# Output of a DFT surrogate for materials that may not exist (not simulated directly)

SnHgTlKTe4 in I222, orthorhombic, (101) face | ML-r2SCAN+rVV10 | surface energy: 0.32 J m⁻²
Ag29Sb48S23 glass | ML-r2SCAN+rVV10 (remark: a learned potential made the glass) | Young's modulus: 37.6 GPa
amorphous Si55H32P8O5 at 2.209 g/cm³ | ML-r2SCAN+rVV10 (remark: a learned potential made the glass) | Young's modulus: 79 GPa
cubic Mo(110) on top of GaSe(0001) (P-6m2) | ML-r2SCAN+rVV10 with HSE06 band edges (remark: this method failed a lab check) | ΦBn: 0.71 eV
69SiO2-19Y2O3-11.9MgO glass (mol%) | an ML model of a learned potential | mass per unit volume: 3.33 g/cm^3
cubic ZnRh2O4(111) on rhombohedral AgScO2(0001) | ML-r2SCAN+rVV10 with HSE06 band edges | VBO (ZnRh2O4 relative to AgScO2): 0.37 eV
Pd3Ir2Na3N2 in C2/m, monoclinic, (31-1) face | ML-RPBE | oxygen adsorption energy calculated with the RPBE functional: 0.20 eV
SnCdCu8Y2 in P-4m2, tetragonal, (111) face | ML-DFT (r2SCAN) | surface energy: 1.41 J m⁻²